Values estimated by a neural network for materials that may not exist (not first-principles results).

[ML-r2SCAN meta-GGA] HfMnAs (Pnma), neutral As vacancy, As-rich: formation energy = 3.6 eV
[ML-r2SCAN meta-GGA] HgVNbO₆ (P-31c, no. 163), Vac_O⁰, O-rich: formation energy = 2.1 eV
[ML-r2SCAN+rVV10] GdAl₇Sb₈ (F-43m, no. 216), V_Sb⁰, Sb-rich: formation energy = 3.4 eV
[ML-r2SCAN meta-GGA] Sc₄GaAl₃ (R-3m, no. 166), V_Al⁰, Al-rich: formation energy = 1.4 eV